Estimates, from a fitted model

Columns: ML-estimated heat of formation [eV/atom]; ML-estimated average atomic volume [Å³ per atom]; ML-estimated thermal conductivity [W/(m K)]; ML-estimated highest optical phonon frequency [wavenumbers]
SrSb2 -0.70, 31.4, 1.3, 170
Lu5Ag2 (No. 15) -0.22, 25.9, 10, 150
Mg5Co -0.01, 19.88, 24, 320
Na4SeO5 -1.67, 12.52, 2.3, 740
Dy13Cd2 (No. 2) -0.13, 30.0, 7.7, 130
Hf2Cd -0.13, 21.6, 23, 170
Sn4SBr6 -0.78, 29.8, 0.52, 230
Mg11V6O26 -2.82, 10.95, 5.7, 900